Sc3Rh4Ga [P4/mmm]
functional: ML-r2SCAN meta-GGA
λ × ρ_0: 31.1 ×10⁻¹⁶ Ω m²

La2RhZn3Ga4 [P-4m2]
functional: ML-r2SCAN meta-GGA
λ × ρ_0: 15.1 ×10⁻¹⁶ Ω m²